Approximate values from a learned model for known or invented materials (not calculations)

Task: estimate the ML-r2SCAN+rVV10 with HSE06 band edges result for a film of Cu(111) on BaZnOS(010) (remark: this method failed a lab check).
Answer: n-type Schottky barrier 0.8 eV

Task: estimate the ML-DFT-r2SCAN result for Sc in the Cu matrix (T = 700 K).
Answer: Gibbs energy of GB segregation -0.8 eV

Task: estimate the ML-DFT-r2SCAN result for the tetragonal Mg3Pd4Zn(103) surface (I4/mmm).
Answer: E_vac − EF 3.9 eV

Task: estimate the ML-DFT-r2SCAN result for tetragonal YMg3Au4 (P4/mmm).
Answer: bulk modulus K 89 GPa